According to an ML model of a dielectric-dependent hybrid+SOC, a BaSn0.75Ge0.25O3/Ba0.5Sr0.5ZrO3 heterostructure grown on LaAl0.25Sc0.75O3(001) (remark: this method failed a lab check) has a hole barrier from the first layer into the second of 0.04 eV.

At the ML-HSE06 level, an interstitial H atom in BaMo4O8(PO4)2 (I-42m, no. 121) (remark: further charges may be stable) shows a transition level above valence band (0/-1) of 2.83 eV.

According to ML-r2SCAN, the Rh3Se8/diamond (111) interface has an interface energy of 3.70 J/m².

According to ML-r²SCAN with HSE06 band edges, the Mg2Au/α-Ga2O3 (11-20) interface (remark: this method failed a lab check) has an electron barrier of 0.30 eV.

At the ML-HSE06 level, a N substitutional on S in Y3AlS6 (Cmc21, no. 36) (remark: further charges may be stable) shows a transition level above valence band (0/-1) of 0.62 eV.

At the ML-r2SCAN level, a SrPdPtIn(11-20) slab (R3m, no. 160) shows a work function of 3.57 eV.

At the ML-r²SCAN with HSE06 band edges level, a Ta antisite on the Ga site in Ba2GaTaO6 (I4/m, no. 87) (remark: further charges may be stable) shows a transition level above valence band (+1/0) of 4.59 eV.

At the ML-r2SCAN level, Y and Sb on each other's sites in Pr3Y6Sb5 (Pmmn, no. 59) (charge: 0) shows an energy to exchange two nearby atoms of 2.70 eV.

At the ML-r²SCAN+rVV10 level, BaPdBiSb (Cmcm, no. 63) shows a bulk modulus of 60 GPa.

According to ML-r²SCAN+rVV10, amorphous Hf71La20Al9 oxide (remark: a learned potential made the glass) has a Young's modulus of 129 GPa.

According to ML-r²SCAN+D4, Ta2IrRhSe8 (Pmn21, no. 31) has a formation energy of -0.74 eV per atom.

According to ML-r²SCAN+rVV10 with HSE06 band edges, P63/mmc NiAs(10-10) on R-3 Ba2BiSbO6(0001), fit 3 (remark: this method failed a lab check) has an electron barrier of 2.02 eV.

At the ML-r²SCAN+rVV10 level, Zn4Se3S (Pmm2) (remark: without LO-TO splitting) shows a highest zone-center phonon frequency of 299 cm⁻¹.

According to ML-r²SCAN with HSE06 band edges, the V3B2/InAlP2 (001) interface (remark: this method failed a lab check) has an electron barrier of 1.02 eV.

According to ML-r2SCAN, a K4Si23(110) slab (Pm-3n, no. 223) has a surface energy of 0.77 J/m².

According to ML-r²SCAN+rVV10, a-Ge17Se29Te54 (remark: a learned potential made the glass) has a density of 5.07 g/cm³.